Values estimated by a neural network for materials that may not exist

ML-r2SCAN run on GaCr3HfSe8 (space group R3m) finished: high-frequency dielectric constant ε_∞ (r2SCAN) = 10
ML-r2SCAN run on tetragonal K2HoLuF8 (space group I41/a) finished: ion-clamped dielectric constant = 2.2
ML-HSE06 run on orthorhombic Ba2Cd10Te7Se2O3 (space group Pnma) finished: ion-clamped dielectric constant = 6.7
ML-r2SCAN run on Ca5Si2N6 (space group P212121) finished: high-frequency dielectric constant ε_∞ (r2SCAN) = 4.8
ML-r2SCAN run on CaLuSiBO6 (space group P21/c) finished: high-frequency dielectric constant ε_∞ (r2SCAN) = 3.2
ML-HSE06, on the structure from r2SCAN run on hexagonal Sr3GaP3 (space group P63/m) finished: high-frequency dielectric constant (HSE06) = 6.9
ML-r2SCAN+U and HSE06 run on RbCrF3 (space group C2/m) finished: ion-clamped dielectric constant = 2.3
ML-r2SCAN run on Ca4Al2Rh2S5O5 (space group P-1) finished: ion-clamped dielectric constant = 6.0
ML-HSE06, on the structure from r2SCAN run on cubic Ba3Ac2O5(O2) (space group F-43m) finished: high-frequency dielectric constant (HSE06) = 3.5
ML-r2SCAN and r2SCAN+rVV10 run on rhombohedral Sr2P2S6 (space group R-3) finished: ion-clamped dielectric constant = 4.4
ML-r2SCAN run on orthorhombic Be2P2O7 (space group Pnma) finished: high-frequency dielectric constant ε_∞ (r2SCAN) = 2.5
ML-r2SCAN run on tetragonal Li2LaAlS4 (space group I-42m) finished: ion-clamped dielectric constant = 5.3
ML-PBEsol+U run on rhombohedral Ba15La3In2TeMoO26 (space group R-3m) finished: ion-clamped dielectric constant = 4.6
ML-r2SCAN and r2SCAN+rVV10 run on rhombohedral TmMg3Bi3 (space group R-3) finished: ion-clamped dielectric constant = 14
ML-PBEsol+U run on monoclinic Lu7Al5BIr7O37 (space group C2) finished: ion-clamped dielectric constant = 10
ML-r2SCANh run on rhombohedral TiGeO3 (space group R-3) finished: ion-clamped dielectric constant = 5.1